Estimated by a model fitted to DFT

formula; method; remark; work of separation [J m⁻²]
YTaO4(010)/NaCl(100) interface; ML-estimated r2SCAN+rVV10; -; 0.44
Ni3Sn4(100)/Na(100) interface; ML-estimated r2SCAN+rVV10; -; 1.37
Sr(111) on B-ended ZrB2(0001) (aluminium diboride structure); ML-estimated r2SCAN+rVV10; this method has passed no lab check, and failed one on pairs that react; 3.25
rhombohedral InSe(0001)/CaPtF6(01-12) interface; ML-estimated r2SCAN+rVV10; -; 0.22